| Formula | Space group | System | Method | Remark | Result |
|---|---|---|---|---|---|
| a-SiO<sub>2</sub>/a-HfO<sub>2</sub> (oxide layer: 50% Be + 50% Pr) | - | - | ML-r²SCAN | a learned potential made the glass; this method failed a lab check; the HfO2 is largely crystalline | V<sub>t</sub> shift -0.331 V |
| ZnSnGe<sub>2</sub>O<sub>6</sub> | C2/c | neutral O vacancy defect (Vac<sub>O</sub>), oxygen-rich environment | ML-r2SCAN+rVV10 | - | ΔE<sub>f</sub> 3.12 eV |
| Na<sub>3</sub>Tl<sub>2</sub>Ag<sub>3</sub>F<sub>12</sub> | P31c | - | ML-r2SCAN+rVV10 | without LO-TO splitting | maximum zone-center phonon frequency (no LO-TO splitting) 448 cm^-1 |
| MgZn12Pt | R3m | - | ML-r²SCAN | - | predicted E<sub>gap</sub> 0.00 eV |
| LiSc<sub>3</sub>O<sub>4</sub>F<sub>4</sub> | Pmmn | - | ML-HSE | - | predicted E<sub>gap</sub> 4.81 eV |
| amorphous S<sub>39</sub>Ge<sub>21</sub>Te<sub>21</sub>Sb<sub>19</sub> | - | - | ML-r2SCAN+D3 | a learned potential made the glass | formation energy per atom -0.14 eV atom⁻¹ |
| I4/mcm TlInSe<sub>2</sub> (110) with a P2<sub>1</sub> HfZrO<sub>4</sub> (001) [ferroelectric hafnia (100)] overlayer | - | - | ML-r2SCAN+rVV10 | this method failed a lab check | ideal work of separation 0.35 J m-2 |
| interface between HfSi and α-Ga<sub>2</sub>O<sub>3</sub> (0001) | - | - | ML-r²SCAN | - | specific interfacial energy -2.88 J m-2 |
| Mg2TiS4 | Imma | - | ML-r²SCAN | - | average electron effective mass 0.73 m₀ |
| a-SiO<sub>2</sub>/a-HfO<sub>2</sub> (oxide layer: 75% Ca + 25% B) | - | - | ML-r²SCAN | a learned potential made the glass; this method failed a lab check; the HfO2 is largely crystalline | V<sub>t</sub> shift -0.719 V |
| P21/m NbSe3(001) on R-3m B(01-12) | - | - | ML-r2SCAN+rVV10 with HSE06 band edges | this method failed a lab check | electron Schottky barrier 1.32 eV |
| (211) Al<sub>6</sub>Ag<sub>7</sub>Zn<sub>16</sub> surface | Fm-3m | - | ML-r²SCAN | - | surface formation energy 0.97 J m-2 |
| Ge/GaAs<sub>0.4375</sub>P<sub>0.5625</sub> interface, pseudomorphic on GaAs<sub>0.8125</sub>P<sub>0.1875</sub>(001) | - | - | ML-HSE06 with spin–orbit coupling | this method failed a lab check | conduction-band edge of GaAs<sub>0.4375</sub>P<sub>0.5625</sub> above that of Ge 0.20 eV |
| BiAl0.75Sc0.25O3/YAl0.75Sc0.25O3 on KSbO3(001) | - | - | an ML model of a dielectric-dependent hybrid with spin–orbit coupling | this method failed a lab check | conduction-band edge of YAl<sub>0.75</sub>Sc<sub>0.25</sub>O<sub>3</sub> above that of BiAl<sub>0.75</sub>Sc<sub>0.25</sub>O<sub>3</sub> 2.69 eV |
| interface between Sn (100) and AlPO<sub>4</sub> (10−12) | - | - | ML-r2SCAN+rVV10 | this method failed a lab check | ideal work of separation 0.28 J m-2 |
| Na<sub>6</sub>Tl<sub>3</sub>Fe<sub>2</sub>Pt<sub>3</sub> | Cmcm | - | ML-r²SCAN | - | modulus of elasticity in shear 16.5 GPa |